N8H3BrO4Mg [P21/c] was studied in ML-r2SCAN+rVV10, where its splitting between the lowest and second-lowest conduction bands equals 0.00 eV.

Within ML-r2SCAN, K2Al2As2O7 [P-3m1] is found to have a splitting between the lowest and second-lowest conduction bands of 0.93 eV.

Within ML-r2SCAN, In7 S10 [R32, No. 155] is found to have a splitting between the lowest and second-lowest conduction bands of 0.62 eV.

Bi1 Nd1 O7 Si2 [P2_1/c, No. 14] was studied in ML-r2SCAN, where its splitting between the lowest and second-lowest conduction bands equals 0.04 eV.

InGa5N6 [P3m1] was studied in ML-r2SCAN, where its splitting between the lowest and second-lowest conduction bands equals 2.14 eV.

Within ML-r2SCAN, Cs1 In1 O8 Se2 [P-3, No. 147] is found to have a splitting between the lowest and second-lowest conduction bands of 1.87 eV.

Within ML-r2SCAN, Ag9 La3 S1 Se9 Sr1 [P-31m, No. 162] is found to have a splitting between the lowest and second-lowest conduction bands of 0.44 eV.

LaPtNbO6 [P312] was studied in ML-r2SCAN, where its splitting between the lowest and second-lowest conduction bands equals 0.12 eV.